Estimated by a model fitted to DFT

{"compound": "4H-carborundum", "system": "pair made of a vanadium dopant on a silicon site and a vanadium interstitial", "method": "ML-predicted HSE06", "binding energy Eb (vanadium_{Si}• + vanadium_{i}•• -> (vanadium_{Si}–vanadium_{i})•••, energy cost of separating the pair) [eV]": 0.34}
{"compound": "wurtzite AlN", "space_group": "P63mc", "system": "O on N's site next to Sr on Al's site", "method": "estimated HSE06", "remark": "shallow levels aren't counted", "donor ionization energy (+1/0) [eV]": 4.92}
{"compound": "m-hafnium dioxide", "system": "pair made of an iron dopant on a hafnium site and a nitrogen dopant on an oxygen site", "method": "ML-HSE06", "binding energy Eb (neutral defects, energy cost of separating the pair) [eV]": 1.63}
{"compound": "β-gallia", "system": "pair made of a magnesium dopant on a gallium site and a gallium self-interstitial", "method": "surrogate HSE06", "binding energy Eb (Mg_{Ga}′ + Ga_{i}••• -> (Mg_{Ga}–Ga_{i})••, energy cost of separating the pair) [eV]": 2}